* Ca2Sn [Fm-3m]: ML-r²SCAN hole mass 1.89 m_e
* Cu7IrO12Pt12(1 1 1) slab [P4/mmm]: an ML model of the study of adsorption in HSE06 (starting from r2SCAN's structures) adsorption energy of H by HSE06 -1.07 eV
* amorphous Zr49Ta31Si20 oxide: ML-r²SCAN (remark: a learned potential made the glass) static dielectric constant 16.3
* PdTe2 on top of SiGe(100): ML-r2SCAN with HSE06 band edges (remark: this method failed a lab check) electron barrier 0.65 eV
* a-SiO2/a-HfO2 interface with Gd–Nb oxide interlayer (cation ratio 50:50): ML-r²SCAN (remark: a learned potential made the glass; this method failed a lab check; the HfO2 is largely crystalline) threshold shift -0.208 V
* AlP8Sc7 [F-43m], point defect Vac_P×, P-rich limit: ML-r2SCAN+rVV10 formation energy 3.12 eV
* amorphous Al75Ge19Mn6 oxide: ML-HSE06 (remark: a learned potential made the glass) estimated gap with tail states 4.80 eV
* CaH6LiRh [F-43m]: ML-r²SCAN shear modulus 31.0 GPa
* AlSc2(10-12) slab [P6_3/mmc]: an ML model of the study of adsorption in HSE06+D4 (starting from r2SCAN's structures) adsorption energy of O by HSE06+D4 -3.78 eV
* non-crystalline aluminum-carbon-hydrogen (41 at.% Al, 13 at.% C and 46 at.% H, density 2.097 g/cm³): ML-r²SCAN (remark: a learned potential made the glass) static dielectric constant 9.9
* AlGaAs (Al fraction 0.9375)/In0.375Ga0.625As0.75Sb0.25 on a (001) In0.625Al0.375As substrate: ML-HSE06 + SOC (remark: this method failed a lab check) hole barrier from the first layer into the second -0.59 eV
* C7H7KO6S [P-1]: ML-r2SCAN+rVV10 electron effective mass 6.9 electron masses